Values estimated by a neural network (not first-principles results).

When Fm-3m NbN(100) on I4/mmm K2MgH4(001), fit 2 is calculated with ML-r2SCAN+rVV10, the interfacial dipole is 2.00 eV. We ran ML-r2SCAN+rVV10 on the cubic CdTe(111)B/cubic ErAuSn(110) interface and found that its interfacial dipole is 0.35 eV. We ran ML-r2SCAN+rVV10 on P4/mmm CuAu(101) on Fdd2 Ba3P4(010) and found that its interfacial dipole is 2.30 eV. When the rhombohedral YOF(0001)/orthorhombic LaYO3(110) interface is calculated with ML-r2SCAN+rVV10, the interfacial dipole is 0.97 eV. We ran ML-r2SCAN+rVV10 on the rhombohedral KDyS2(10-14)/cubic Ge(111) interface and found that its interfacial dipole is -1.73 eV. We ran ML-r2SCAN+rVV10 on the cubic Cu3TaS4(100)/tetragonal AlGaN2(112) [zincblende (110)] interface and found that its interfacial dipole is -0.95 eV. When the cubic AlAs(110)/rhombohedral AlF3(01-12) interface is calculated with ML-r2SCAN+rVV10, the interfacial dipole is -1.09 eV. When P-62m TaN(10-10) on P21 HfZrO4(001) [ferroelectric hafnia (100)] is calculated with ML-r2SCAN+rVV10, the interfacial dipole is -0.48 eV. When the trigonal ZrS2(0001)/cubic ZnSe(110) interface is calculated with ML-r2SCAN+rVV10, the interfacial dipole is 0.03 eV. When the trigonal Sb2Te(0001)/tetragonal BaTe2(100) interface is calculated with ML-r2SCAN+rVV10, the interfacial dipole is 0.19 eV. We ran ML-r2SCAN+rVV10 on the orthorhombic SrBi2Ta2O9(100)/β-SiB3(100) interface, fit 4 and found that its interfacial dipole is 0.23 eV. When the trigonal BaMg2As2(10-11)/tetragonal AlInP2(100) [zincblende (110)] interface, fit 3 is calculated with ML-r2SCAN+rVV10, the interfacial dipole is -1.70 eV. When the orthorhombic LaOS(201)/monoclinic PbTi3O7(001) interface is calculated with ML-r2SCAN+rVV10, the interfacial dipole is -0.43 eV. We ran ML-r2SCAN+rVV10 on the hexagonal Ru(0001)/cubic CdSe(110) interface and found that its interfacial dipole is 0.82 eV. When the orthorhombic ZrTe5(010)/hexagonal MoTe2(0001) interface is calculated with ML-r2SCAN+rVV10, the interfacial dipole is 0.00 eV. We ran ML-r2SCAN+rVV10 on the trigonal HfS2(0001)/SnSe(010) [Cmcm] interface and found that its interfacial dipole is 0.80 eV. When the ZrSi2-type HfGe2(010)/rhombohedral LaAlO3(11-20) interface is calculated with ML-r2SCAN+rVV10, the interfacial dipole is 0.47 eV. We ran ML-r2SCAN+rVV10 on the bcc Na(100)/trigonal ZrS2(0001) interface and found that its interfacial dipole is -2.80 eV. When the B2 HoMg(100)/cubic Cs2TeCl6(111) interface is calculated with ML-r2SCAN+rVV10, the interfacial dipole is -0.94 eV. When I-42d ZnGeP2(110) on Fm-3m ZrO2(110) is calculated with ML-r2SCAN+rVV10, the interfacial dipole is 2.38 eV. We ran ML-r2SCAN+rVV10 on the cubic CaF2(110)/hexagonal SrTa4O11(10-12) interface and found that its interfacial dipole is -1.61 eV. When F-43m BP(110) on P21/c Ca3WO6(001) is calculated with ML-r2SCAN+rVV10, the interfacial dipole is 2.87 eV. When I41/a CaMoO4(001) on Cc Cu2GeSe3(010) is calculated with ML-r2SCAN+rVV10, the interfacial dipole is -0.55 eV. We ran ML-r2SCAN+rVV10 on the α-Ta(110)/pyrite-type PtAs2(100) interface and found that its interfacial dipole is -0.21 eV.